Estimates from a network trained on simulations for real and hypothetical materials.

| Compound | Symmetry | Method | Remark | Maximum zone-center phonon frequency (no LO-TO splitting) [1/cm] |
|---|---|---|---|---|
| Cu(AsF6)2 | P-1 | ML-r2SCAN+rVV10 | without LO-TO splitting | 764 |
| GeSb2As2O8 | Fddd | ML-r2SCAN+U | without LO-TO splitting | 874 |
| SrScGaSiO6 | P21/c | ML-r²SCAN | without LO-TO splitting | 1006 |
| AuKSe2 | I-42d | ML-HSE06+D3 | without LO-TO splitting | 229 |
| LiGdSiW2O10 | P21/c | ML-r²SCAN | without LO-TO splitting | 1044 |
| AgMg(CO3)2 | P-1 | ML-r²SCAN | without LO-TO splitting | 1477 |
| Bi2CoIrSe2 | P21 | ML-r2SCAN+rVV10 | without LO-TO splitting | 253 |
| CoMo2S4 | C2/c | ML-r2SCAN+rVV10 | without LO-TO splitting | 425 |
| ZnAu2O4F8 | C2 | ML-r2SCAN+rVV10 | without LO-TO splitting | 1512 |
| Mn2TiO6 | P-1 | ML-HSE | without LO-TO splitting | 816 |
| CaMg3O4 | Imm2 | ML-r²SCAN | without LO-TO splitting | 617 |
| PrCrS3 | Pnma | ML-r²SCAN | without LO-TO splitting | 369 |
| Ba3Se2P4 | C2/m | ML-r2SCAN+rVV10 | without LO-TO splitting | 483 |
| NaGa3(N3)N3 | Pmn21 | ML-r2SCANh | without LO-TO splitting | 1526 |
| LuNiSb | F-43m | ML-r2SCANh | without LO-TO splitting | 185 |
| Li3FeS3 | P21/c | ML-r²SCAN | without LO-TO splitting | 438 |